These calculated values have been blurred a little, so none is exact

polar orthorhombic hafnia in Pca21, fluorine atom occupying an oxygen lattice site (F_{O})
functional: approximate HSE06
(+/−) defect level above the top of the valence band: 5 eV